Machine-learning estimates, not calculations

| formula | method | remark | result |
|---|---|---|---|
| P6/mmm YB2(11-20) on Cmcm NaAlF4(010) | ML-predicted r2SCAN+rVV10 | this method failed a lab check: work of separation | work per unit area to separate the interface into two free surfaces 0.64 J m-2 |
| fcc Cu (111) grown on thortveitite-type In₂Si₂O₇ (110) | ML-predicted r2SCAN+rVV10 | this method failed a lab check: work of separation | work per unit area to separate the interface into two free surfaces 1.29 J m-2 |
| hexagonal Dy (0001) grown on cubic Ca (111) | ML-predicted r2SCAN+rVV10 | - | work per unit area to separate the interface into two free surfaces 1.48 J m-2 |
| orthorhombic CaAg (001) grown on cubic LaRu₂ (100) | ML-predicted r2SCAN+rVV10 | - | work per unit area to separate the interface into two free surfaces 2.16 J m-2 |
| rhombohedral HgIn (10-14) grown on trigonal Te (10-10) | ML-predicted r2SCAN+rVV10 | this method failed a lab check: work of separation | work per unit area to separate the interface into two free surfaces 0.76 J m-2 |
| Be (0001)/Y₂Si₂O₇ (111) | ML-predicted r2SCAN+rVV10 | this method failed a lab check: a work of adhesion's change between two substrates | reversible work per unit area to separate the interface into two free surfaces 0.87 J m-2 |
| TiSi₂ (010) (Cmcm) grown on cubic ZrRu (100) | ML-predicted r2SCAN+rVV10 | - | work per unit area to separate the interface into two free surfaces 5.11 J m-2 |
| tetragonal TiAl₃ (112) grown on orthorhombic Cu₂GeTe₃ (101) | ML-predicted r2SCAN+rVV10 | - | work per unit area to separate the interface into two free surfaces 1.64 J m-2 |
| δ-NbN (100) grown on tetragonal Fe₂B (001) | ML-predicted r2SCAN+rVV10 | - | work per unit area to separate the interface into two free surfaces 2.92 J m-2 |
| Mg (0001)/MoB (112) | ML-predicted r2SCAN+rVV10 | this method has passed no lab check, and failed one on pairs that react | reversible work per unit area to separate the interface into two free surfaces 2.44 J m-2 |
| orthorhombic GeSe (001) grown on rhombohedral NaHF₂ (11-20) | ML-predicted r2SCAN+rVV10 | - | work per unit area to separate the interface into two free surfaces 0.24 J m-2 |
| fcc Ag (100) grown on monoclinic CuAl (11-2) | ML-predicted r2SCAN+rVV10 | - | work per unit area to separate the interface into two free surfaces 2.09 J m-2 |
| hexagonal WN (10-10) grown on rhombohedral Sb (0001) | ML-predicted r2SCAN+rVV10 | - | work per unit area to separate the interface into two free surfaces 0.47 J m-2 |
| Ag (111)/YAlO₃ (001) | ML-predicted r2SCAN+rVV10 | this method failed a lab check: a work of adhesion's change between two substrates | reversible work per unit area to separate the interface into two free surfaces 0.85 J m-2 |
| P4mm PbTiO3(100) on R-3m LaCuO2(01-12) | ML-predicted r2SCAN+rVV10 | - | work per unit area to separate the interface into two free surfaces 1.65 J m-2 |
| CsCl-type TmTl (100) grown on orthorhombic ScGe (001) | ML-predicted r2SCAN+rVV10 | - | work per unit area to separate the interface into two free surfaces 2.28 J m-2 |
| P63/mmc TiSe(10-10) on Pnnm CaBr2(100) | ML-predicted r2SCAN+rVV10 | this method failed a lab check: work of separation | work per unit area to separate the interface into two free surfaces 0.31 J m-2 |
| cubic TiRu (110) grown on cubic Rb₂PbCl₆ (110) | ML-predicted r2SCAN+rVV10 | this method failed a lab check: work of separation | work per unit area to separate the interface into two free surfaces 2.14 J m-2 |
| hexagonal Hf₅Si₃ (10-10) grown on trigonal Ta₂C (0001) | ML-predicted r2SCAN+rVV10 | - | work per unit area to separate the interface into two free surfaces 4.86 J m-2 |
| fcc Al (110) grown on monoclinic MgV₂O₆ (001) | ML-predicted r2SCAN+rVV10 | this method failed a lab check: work of separation | work per unit area to separate the interface into two free surfaces 1.11 J m-2 |
| Cmcm Gd3NbO7(010) on I4/mmm Ba4As2O(001) | ML-predicted r2SCAN+rVV10 | - | work per unit area to separate the interface into two free surfaces 0.78 J m-2 |
| Pnma ThS2(001) on P-3m1 PtS2(0001) | ML-predicted r2SCAN+rVV10 | - | work per unit area to separate the interface into two free surfaces 0.45 J m-2 |
| P-3m1 Cs2PtC2(10-10) on R3m MoS2(0001) | ML-predicted r2SCAN+rVV10 | - | work per unit area to separate the interface into two free surfaces 0.33 J m-2 |
| cubic SrMg (100) grown on hexagonal BeO (10-10) | ML-predicted r2SCAN+rVV10 | this method failed a lab check: work of separation | work per unit area to separate the interface into two free surfaces 0.96 J m-2 |